Calculated results with some random noise added

monoclinic HfO2, Mg atom occupying a Hf site beside Mg replacing a Hf atom / approximate HSE06 (remark: the host may rearrange around Mg_Hf–Mg_Hf(+1); a lower state of Mg_Hf–Mg_Hf(+1) may be missing; the host may rearrange around Mg_Hf–Mg_Hf(0)) / ε(+1/0) referenced to the valence band edge 0.84 eV